Estimated by a model fitted to DFT

Q: What does estimated r²SCAN+rVV10 give for Fm-3m NdS(100) on P63/mmc Ti3AlC2(0001)?
A: The work of separation is 2.07 J/m².

Task: estimate the estimated r²SCAN+rVV10 result for Zn(0001) in contact with IrSi(011) (MnP type) (remark: this method has passed no lab check, and failed one on pairs that react).
Answer: work of separation 1.99 J/m²

Task: estimate the estimated r²SCAN+rVV10 result for tetragonal NiSi3P4(100) with an orthorhombic Pd7Se4(100) overlayer (remark: this method failed a lab check: work of separation).
Answer: work of separation 2.25 J/m²

Task: estimate the estimated r²SCAN+rVV10 result for tetragonal WSi2(001) with a cubic Ti3InN(100) overlayer.
Answer: work of separation 3.46 J/m²

Task: estimate the estimated r²SCAN+rVV10 result for tetragonal Mo2N(101) with a tetragonal CuAl2(101) overlayer.
Answer: work of separation 4.4 J/m²

Q: What does estimated r²SCAN+rVV10 give for cubic C(110) with a cubic ZnAl2S4(110) overlayer?
A: The work of separation is 1.17 J/m².

Task: estimate the estimated r²SCAN+rVV10 result for orthorhombic CrB4(101) with a cubic Rh(110) overlayer.
Answer: work of separation 4.15 J/m²

Task: estimate the estimated r²SCAN+rVV10 result for cubic ZnTe(111)B with a rhombohedral Bi2Te2Se(0001) overlayer.
Answer: work of separation 0.28 J/m²

Q: What does estimated r²SCAN+rVV10 give for monoclinic ZnSiO3(100) with an orthorhombic ZnO2H2(001) overlayer?
A: The work of separation is 1.49 J/m².

Task: estimate the estimated r²SCAN+rVV10 result for cubic CsAu(110) with a rhombohedral CaCN2(01-12) overlayer.
Answer: work of separation 0.39 J/m²

Task: estimate the estimated r²SCAN+rVV10 result for cubic Li2S(111) with a hexagonal NbGe2(10-11) overlayer (remark: this method failed a lab check: work of separation).
Answer: work of separation 0.62 J/m²

Task: estimate the estimated r²SCAN+rVV10 result for cubic NdCd(111) with a cubic V3Ge(100) overlayer.
Answer: work of separation 2.79 J/m²

Q: What does estimated r²SCAN+rVV10 give for orthorhombic YSi(010) with a tetragonal IrO2(110) overlayer?
A: The work of separation is 3.44 J/m².

Q: What does estimated r²SCAN+rVV10 give for orthorhombic Ti2Se(110) with a cubic PrHg(110) overlayer?
A: The work of separation is 2.23 J/m².

Q: What does estimated r²SCAN+rVV10 give for I-42d ZnSiAs2(110) on I-42d CuAlSe2(110)?
A: The work of separation is 1.39 J/m².

Task: estimate the estimated r²SCAN+rVV10 result for orthorhombic Bi2Al4O9(010) with a cubic LaCd(110) overlayer (remark: this method failed a lab check: work of separation).
Answer: work of separation 2.05 J/m²

Task: estimate the estimated r²SCAN+rVV10 result for cubic CaS(100) with an orthorhombic Sr2Ge(001) overlayer.
Answer: work of separation 0.6 J/m²

Task: estimate the estimated r²SCAN+rVV10 result for Pmn21 WTe2(001) on Cmcm TaB(010).
Answer: work of separation 2.09 J/m²

Q: What does estimated r²SCAN+rVV10 give for I4/m Hf5Te4(110) on Pbam Bi2Al4O9(010) (remark: this method failed a lab check: work of separation)?
A: The work of separation is 1.14 J/m².

Task: estimate the estimated r²SCAN+rVV10 result for rhombohedral B6As(10-11) with a hexagonal Mo2GaC(10-10) overlayer (remark: this method failed a lab check: work of separation).
Answer: work of separation 1.86 J/m²

Q: What does estimated r²SCAN+rVV10 give for Imma Zn2SnO4(010) [spinel (110)] on Fm-3m LiI(110)?
A: The work of separation is 1.13 J/m².

Task: estimate the estimated r²SCAN+rVV10 result for cubic TbZn(110) with a tetragonal In(001) overlayer.
Answer: work of separation 1.78 J/m²

Task: estimate the estimated r²SCAN+rVV10 result for cubic Ir(110) with a tetragonal Pd4Se(110) overlayer.
Answer: work of separation 4.65 J/m²

Q: What does estimated r²SCAN+rVV10 give for cubic YRh2(110) with a tetragonal NbAs(001) overlayer?
A: The work of separation is 4.2 J/m².